Machine-learning estimates for real and hypothetical materials (not calculations):

With ML-r²SCAN, we obtain for a-HfO2 covered by Zn3Mg, with 4.5 O/nm² at the interface (remark: a learned potential made the glass; this method failed a lab check) an effective work function of 3.85 eV.
With an ML model of a dielectric-dependent hybrid + spin-orbit coupling, we obtain for the PbTiO3–LaSc0.75Lu0.25O3 heterointerface on a (001) AgNbO3 substrate (remark: this method failed a lab check) a hole barrier from the first layer into the second of 0.74 eV.
With ML-r²SCAN with HSE06 band edges, we obtain for Zr_La in LaTaO4 (space group P2_1/c, #14) (remark: further charges may be stable) a transition level above valence band (+1/0) of 4.62 eV.
Calculations on an orthorhombic Ca3VN3(001)/rhombohedral BaTiO3(11-20) junction with ML-r²SCAN+rVV10 with HSE06 band edges yield a valence offset (film less substrate) of 2.61 eV.
Calculations on CsPrSe2 (space group R-3m, #166) (at T = 300 K) with ML-r²SCAN+rVV10 yield an isotopically pure lattice thermal conductivity of 2.73 W/(m K).
Calculations on a-Ta0.68Ti0.32O2.34 with ML-r²SCAN+rVV10 (remark: a learned potential made the glass) yield a Young's modulus of 97 GPa.
With ML-r²SCAN, we obtain for a-Sb0.42Zr0.34Se0.24 (remark: a learned potential made the glass) a static dielectric constant of 24.6.
With ML-r²SCAN+rVV10, we obtain for Zr(HPO4)F2 (space group Pma2) a hole mass of 4.4 m_e.
With ML-HSE06, we obtain for ZrPb7O16 (space group Immm) an electronic permittivity of 5.53.
Calculations on TiNi4 (space group I4/m) with ML-r²SCAN yield a resistivity at 300 K of 20.5 μΩ cm.
With ML-HSE06 + spin-orbit coupling, we obtain for the Si0.6875Ge0.21875Sn0.09375–Ge heterointerface on a (001) Si0.25Ge0.75 substrate (remark: this method failed a lab check) an electron barrier from the first layer into the second of 0.33 eV.
With ML-r²SCAN with HSE06 band edges, we obtain for C on O's site in BaSi2O5 (space group C2/c) (remark: further charges may be stable) a transition level above valence band (0/-1) of 3.76 eV.
Calculations on C16H17YO4STl (space group P21) with ML-HSE06 yield an estimated band gap of 3.72 eV.
With ML-r²SCAN, we obtain for a-Fe0.55P0.25Si0.2 (remark: a learned potential made the glass; the modulus is about 15% above a fully relaxed glass's) a Young's modulus of 168 GPa.
With ML-r²SCAN, we obtain for amorphous Zr56Y34Si10 oxide (remark: a learned potential made the glass) a static dielectric constant of 20.0.
Calculations on CdBe3Sb2N6(001) surface (space group P2_1, #4) with an ML model of the study of adsorption in HSE06 (starting from r²SCAN+rVV10's structures) yield an adsorption energy of O by HSE06 of 2.10 eV.
With ML-r²SCAN+rVV10, we obtain for Zn(0001) on Cu2O(111) (cuprite structure) (remark: this method failed a lab check) a work of separation of 1.28 J/m².
Calculations on the InAsP (P fraction 0.5625)–InP heterointerface on a (110) Al0.0625Ga0.9375As substrate with ML-HSE06 + spin-orbit coupling (remark: this method failed a lab check) yield an electron barrier from the first layer into the second of 0.21 eV.
Calculations on Ga_i in MgMoO4 (space group P2/c, #13) with an ML model of the study of a defect (r²SCAN, against HSE06's band edges) (remark: further charges may be stable) yield a defect's formation energy in mid-gap, under the growth that favours it of -0.93 eV.
With ML-r²SCAN+rVV10, we obtain for CsLiTeS2 (space group C2/m, #12) a hole mass of 1.42 m_e.
Calculations on C7H9Cl3I4 (space group Pnnm, #58) with ML-r²SCAN+rVV10 yield a hole mass of 2.44 m_e.
Calculations on the AlGaSb (Al fraction 0.3125)–Al0.125Ga0.875As0.125Sb0.875 heterointerface on a (001) InP substrate with ML-HSE06 + spin-orbit coupling (remark: this method failed a lab check) yield a hole barrier from the first layer into the second of 0.02 eV.
With ML-r²SCAN, we obtain for La8Cu8Ag7Pd (space group P3m1, #156) a resistivity at 300 K of 73 μΩ cm.
Calculations on Ba2GeSe (space group Cmcm, #63) with ML-r²SCAN+rVV10 yield a shear modulus of 20.6 GPa.